{"compound": "CaPd5Sb2", "space_group": "Immm, #71", "method": "ML-r2SCAN", "bare plasma frequency ω_pl [eV]": 3.82}